Values estimated by a neural network for real and hypothetical materials (not simulated directly)

1. Cs12La3Y3Al2Au in P3m1: ML-r2SCAN meta-GGA Fermi velocity vF (rms) 1.74 ×10⁵ m/s
2. Ca3Cu8Ni16 in P3: ML-r2SCAN meta-GGA Fermi velocity vF (rms) 2.39 ×10⁵ m/s
3. Y14HfGe3RuS8 in Cm: ML-r2SCAN meta-GGA Fermi velocity vF (rms) 2.63 ×10⁵ m/s
4. Ca2Pd3Ge2 in R3m: ML-r2SCAN meta-GGA Fermi velocity vF (rms) 4.94 ×10⁵ m/s
5. BaTiPt2Ga2 in P-3m1: ML-r2SCAN meta-GGA Fermi velocity vF (rms) 3.89 ×10⁵ m/s
6. LaCe2Y3Mg4Sn2 in P2_1/m: ML-r2SCAN meta-GGA Fermi velocity vF (rms) 2.17 ×10⁵ m/s
7. ErCo3Si2 in Imma: ML-r2SCAN meta-GGA Fermi velocity vF (rms) 3.75 ×10⁵ m/s
8. HfMn2Co4 in I4/mmm: ML-r2SCAN meta-GGA Fermi velocity vF (rms) 2.78 ×10⁵ m/s